These calculated values have been blurred a little, so none is exact

Within approximate HSE06, the 1NN complex of the H interstitial with the Sc-on-Mg substitution in rock-salt MgO (remark: at or just beyond a band edge in HSE06) is found to have a transition level above valence band (0/-1) of 6.69 eV.

Within approximate HSE06, a single O atom replacing C adjacent to N occupying one C site in 3C-SiC is found to have a +2/+1 charge-state transition energy above the VBM of 1.82 eV.

The nearest-neighbour configuration of F on the O sublattice and Zr at a site normally held by Si in α-quartz SiO2 was studied in approximate HSE06, where its +1/-1 ionization level above the VBM equals 4.67 eV.

N on O's site next to Ti on Zr's site in monoclinic ZrO2 was studied in approximate HSE06 (remark: N_O–Ti_Zr(+7) may not be converged; N_O–Ti_Zr(+5) may not be converged), where its +7/+5 thermodynamic level (from VBM) equals 0.08 eV.

Within approximate HSE06, Zr in place of one Al atom beside O at a N site in 2H-AlN is found to have a ε(+2/+1) referenced to the valence band edge of 3.57 eV.

Within approximate HSE06, Mg occupying one Ga site and one C atom in place of a host O atom side by side in monoclinic Ga2O3 (remark: the host may rearrange around C_O–Mg_Ga(+3)) is found to have a transition level above valence band (+3/+2) of 2.67 eV.

Au on Si's site next to interstitial Fe in silicon was studied in approximate HSE06, where its transition level above valence band (0/-1) equals 0.98 eV.

La on Hf's site next to Sn on Hf's site in monoclinic HfO2 was studied in approximate HSE06, where its position of the 0/-1 level above the VBM equals 0.58 eV.